Compound	Symmetry	Case	Functional	Remark	Result
OsKH2Cl8	P-1	-	ML-r2SCAN+rVV10 shifted to the HSE06 gap	-	refractive index at 589 nm 2.27
CuMo	R-3m	-	ML-r2SCAN	-	resistivity times mean free path 10.6 ×10⁻¹⁶ Ω m²
TaScP3	Cmcm	-	ML-r2SCAN	-	reflectance (550 nm) 46.9 %
AuCe6Te5	C2/m	-	ML-r2SCAN+rVV10	-	absorption of a small sphere in water (400 to 700 nm) 17.9 μm²/μm³
Ni2SrSb3	Cmcm	-	ML-r2SCAN	-	lowest plasma frequency 2.36 eV
PHfZrGe4	Imma	-	ML-r2SCAN	-	permittivity at 633 nm (ε1) 3.6
Na3Al(BO3)2	P-1	-	ML-r2SCAN	-	gap slope with pressure 93 meV/GPa
RbHg2F5	Cmcm	F vacancy	ML-HSE06	further charges may be stable	transition level below conduction band (+1/0) 0.43 eV
CoAl (100)/CaCO3 (10-14) interface	-	-	ML-r2SCAN+rVV10	-	shortest distance across 1.93 Å
CrY12Te2As2P3S4	Cmmm	-	ML-r2SCAN+rVV10	-	rms Fermi velocity 3.57 ×10⁵ m/s
MnAl2O4	Fd-3m	-	ML-r2SCAN+U	-	vibrational free energy (600 K) 1 meV/atom
Ca5Cu3	Pbca	-	ML-r2SCAN	-	elastic constant (C66) 18.0 GPa
Ni6Nb5Mn2	R-3m	-	ML-r2SCAN	-	interband ε2 (0.75 eV) 78
TiLi2GeO5	P-1	-	ML-r2SCAN	-	hole Frohlich coupling 5.2
USc6O12	R-3	-	ML-r2SCAN+U shifted to the HSE06 gap	-	refractive index at 589 nm (along c) 2.09
Ga4Ta2CrO2	Pc	-	ML-r2SCAN+rVV10	-	vibrational free energy (100 K) 38.4 meV/atom
ZnRa2S3	Pnma	-	ML-r2SCAN+SOC	-	conduction spin splitting coefficient α 0.0000 eV Å
AuPd8Mg2	C2/m	-	ML-r2SCAN	-	interband ε2 (1.5 eV) 27.1
Fe4Ba4Si3Ge9	I4mm	-	ML-r2SCAN	-	daylight through a 10 nm film 25.8 %
Co3Cd3As10P	P1	-	ML-r2SCAN+rVV10	-	distance to the next valence band 0.210 eV
AgGaI2Br2	P21/c	-	ML-r2SCAN+SOC	-	r2SCAN gap with the coupling 2.62 eV
Zn2AgTi	Fm-3m	-	ML-r2SCAN	-	permittivity at 633 nm (ε1) 0.2
Cu2Pt2Mo	C2/m	-	ML-r2SCAN	-	cohesive energy with spin-orbit coupling 4.94 eV/atom
Cu3Ga9SrBa2	Pmma	-	ML-r2SCAN	-	least unscreened plasma energy over polarisations 2.37 eV
W2Au3P5	P2/m	-	ML-vdW-DF3-opt2	-	volume 16.8 Å³ per atom
KRb3Y4Hg4O12	Cmm2	at 300 K	ML-r2SCAN	-	lattice thermal conductivity (c) 1.80 W/(m K)
Zn2Co	Fd-3m	-	ML-r2SCAN	-	bulk over shear modulus 2.17
Na2TlInO4	P2/m	-	ML-r2SCAN shifted to the HSE06 gap	-	refractive index at long wavelengths 1.99
CuNiSr2Ge2	P4332	-	ML-r2SCAN	-	permittivity at 633 nm (ε1) -2.0
Sb4Si5O18As	Pm	-	ML-HSE06	-	magnetic moment 0.002 μB per atom
AuNd3SiS7	P63	-	ML-r2SCAN	-	largest harvesting figure 2.62 GPa
Nb5Mn	Cmmm	-	ML-r2SCAN	-	elastic constant (C12) 122 GPa